Estimates, from a fitted model

Each compound, then its ML-estimated formation enthalpy [eV/atom]
As$_{2}$FeTl -0.07
ZnH$_{2}$ (zinc dihydride) 0.04
lithium yttrium sulfide (Li$_{3}$YS$_{3}$) -1.86
HSe -0.03
nickel germanide (Ni$_{3}$Ge$_{4}$) -0.27
barium yttrium chromium oxide (Ba$_{2}$YCr$_{3}$O$_{7}$) -2.81
GeB2O5 -2.42
scandium phosphide (ScP$_{3}$) -0.82